Rough figures, taken from calculations and perturbed at random

- elemental silicon-I, Zn–Ge complex (Zn_Si–Ge_Si): approximate HSE06 E_bind (isolated defects minus complex) for Ge_Si⁰ + Zn_Si²⁻ -> (Ge_Si-Zn_Si)²⁻ -0.43 eV
- monoclinic hafnium zirconate (HfZrO4) (Pc), W–C complex (W_Hf–C_O), alloy in an ordered configuration: approximate HSE06 E_bind (isolated defects minus complex) for neutral defects 3.19 eV
- β-gallium sesquioxide (C2/m), F–Cl complex (F_O–Cl_O): approximate HSE06 E_bind (isolated defects minus complex) for EF = Ev + Eg/2 -0.43 eV
- polar orthorhombic hafnium(IV) oxide (Pca2_1), N–Mg complex (N_O–Mg_Hf): approximate HSE06 E_bind (isolated defects minus complex) for Mg_Hf⁻ + N_O³⁺ -> (Mg_Hf-N_O)²⁺ 3.19 eV